Predictions of a model fitted to DFT for materials that may not exist (not first-principles results)

We ran ML-r2SCAN+rVV10 with HSE06 band edges on Pt(001) on Cu2O(111) (cuprite structure) and found that its n-type Schottky barrier height is 1.20 eV.
We ran an ML model of a learned potential on amorphous As52Sb7S41 and found that its ρ_mass is 3.63 g/cc.
When the GaAs0.9375P0.0625–GaAs0.625P0.375 heterointerface (substrate: In0.8125Ga0.1875P(001)) is calculated with ML-HSE06 + spin-orbit coupling (remark: this method failed a lab check), the valence band lineup (first layer measured from the second layer) is 0.06 eV.
We ran ML-r2SCAN+U on In2Fe3SnP3O20 (#65) (remark: without LO-TO splitting) and found that its top zone-centre optical mode is 1072 cm⁻¹.
We ran ML-r2SCAN+rVV10 on monolayer SnSe on Ti3C2Cl2 and found that its unrelaxed work of separation W_sep is 0.28 J/m^2.
We ran ML-r2SCAN+rVV10 on ML ZrSe2/Fe(110) and found that its unrelaxed work of separation W_sep is 1.62 J/m^2.
When an isolated Zn solute atom in lanthanum metal (#225) is calculated with ML-DFT-r2SCAN, the solution energy relative to the elemental solute is -0.15 eV.
We ran ML-r2SCAN+rVV10 on La3NbO (#8) and found that its modulus of elasticity in shear is 21.9 GPa.